Estimated by a model fitted to DFT

Crystal	Functional	Remark	W_sep [J/m^2]
monoclinic Pt3Si(10-1) on top of cubic ScAuSn(110)	ML-predicted r2SCAN+rVV10	this method failed a lab check: work of separation	3
orthorhombic BaNb2O6(001) on top of orthorhombic CuSbS2(001)	ML-predicted r2SCAN+rVV10	-	0.9
tetragonal Ti5Se4(100) on top of cubic Si(110)	ML-predicted r2SCAN+rVV10	this method failed a lab check: work of separation	1.4
I-42d AgAlSe2(101) on P3121 BaZnO2(01-12)	ML-predicted r2SCAN+rVV10	-	1.6
cubic CoSi2(111) on top of rhombohedral BiFeO3(11-20)	ML-predicted r2SCAN+rVV10	this method failed a lab check: work of separation	2
orthorhombic PdSi(101) on top of hexagonal Hf5Ge3(0001)	ML-predicted r2SCAN+rVV10	-	3.3
Fm-3m Na2Te(111) on P63mc PbI2(0001)	ML-predicted r2SCAN+rVV10	-	0.2
tetragonal Ta2Si(211) on top of cubic LaMg2(100)	ML-predicted r2SCAN+rVV10	-	2.5